Calculated results with some random noise added

Task: estimate the approximate HSE06 result for a nearest-neighbor pair of a Ta_Hf substitution and sulfur in place of one oxygen atom in m-HfO2 (remark: S_O–Ta_Hf(+5) may not be converged; the host may rearrange around S_O–Ta_Hf(+5); a level of S_O–Ta_Hf may be missing).
Answer: binding energy (positive if they attract) (S_O(+4) + Ta_Hf(+1) → S_O–Ta_Hf(+5)) -0.71 eV

Q: What does approximate HSE06 give for C on Ga's site next to a vacancy of Ga in wurtzite GaN?
A: The binding energy when E_F lies at the conduction band's bottom is 2.64 eV.

Task: estimate the approximate HSE06 result for a single Ga atom replacing Si and one Pt atom in place of a host Si atom side by side in diamond cubic Si.
Answer: binding energy (positive if they attract) (Ga_Si(-1) + Pt_Si(0) → Ga_Si–Pt_Si(-1)) 0.44 eV

Q: What does approximate HSE06 give for nitrogen substituting for oxygen next to nitrogen in place of one oxygen atom in Hf0.5Zr0.5O2 in hafnia's polar orthorhombic form, with Hf and Zr in alternate (001) planes?
A: The binding energy (positive if they attract) (between neutral defects) is 1.52 eV.

Q: What does approximate HSE06 give for the nearest-neighbour pair of C on the O sublattice and N at a site normally held by O in α-Al2O3 (R-3c) (remark: the host may rearrange around C_O–N_O(+3))?
A: The binding energy for C_O(+3) + N_O(0) → C_O–N_O(+3) is 3.43 eV.

Task: estimate the approximate HSE06 result for the Al_B-Si_B pair in h-BN (P63/mmc).
Answer: pair binding energy at total charge 0 0.82 eV

Task: estimate the approximate HSE06 result for N at a site normally held by C and the Al-on-Si substitution side by side in 4H-SiC.
Answer: Fermi-level-dependent binding energy at the conduction band's bottom 0.95 eV